Approximate values from a learned model for possibly hypothetical materials (not first-principles results)

Calculations on La3Be4Sb3Te10Se3 in C2/m with ML-r²SCAN+rVV10 yield a hole mass of 0.45 m_e.

Calculations on CaAlYO4 in Cmcm, #63 with ML-r²SCAN+U yield a hole mass of 1.61 m_e.

Calculations on CoMn(PO4)ClF in P21/c, #14 with ML-r²SCAN+U yield a hole mass of 10.3 m_e.

Calculations on SrCaYBiO6 in P-1, #2 with ML-r²SCAN+rVV10 yield a hole mass of 4.0 m_e.

With ML-HSE06 with spin-orbit coupling where it matters, averaged at 300 K, we obtain for Ag3Bi3ZrSe8 in R-3m, #166 a mean hole mass in HSE06 of 0.222 mₑ.

Calculations on Lu5Mo4S4O20 in C2, #5 with ML-r²SCAN+U yield a hole mass of 12.8 m_e.

Calculations on Cs8TeSe3 in Pm with ML-DFT-r2SCAN yield a hole mass of 4.4 m_e.

Calculations on C6H5O3PHf in C2/m, #12 with ML-r²SCAN+rVV10 yield a hole mass of 4.2 m_e.

With ML-r²SCAN+rVV10, we obtain for K2Cr2HfSe6 in C2/m, #12 a hole mass of 1.03 m_e.

Calculations on Cs2SrTa2O7 in I4/mmm, #139 with ML-r²SCAN+rVV10 yield a hole mass of 3.6 m_e.

With ML-r²SCAN+rVV10, we obtain for Cr3Si13H20O12 in I4/mcm, #140 a hole mass of 9.7 m_e.

With ML-r²SCAN+rVV10, we obtain for CsKBeBr4 in P21/m, #11 a hole mass of 1.62 m_e.